Machine-learning estimates, not calculations

Within estimated r2SCAN+rVV10, the trigonal TiSe2(0001)/monoclinic Pt3Si(110) interface is found to have a work of separation of 1.05 J/m².
Sn(100)/rutile-structured RuO2(110) was studied in estimated r2SCAN+rVV10 (remark: this method has passed no lab check, and failed one on pairs that react), where its work of separation equals 1.68 J/m².
the orthorhombic Ag3PSe4(010)/trigonal SnSe2(0001) interface was studied in estimated r2SCAN+rVV10, where its work of separation equals 0.29 J/m².
Within estimated r2SCAN+rVV10, the cubic YPt3(110)/tetragonal CaCrO4(101) interface (remark: this method failed a lab check: work of separation) is found to have a work of separation of 1.94 J/m².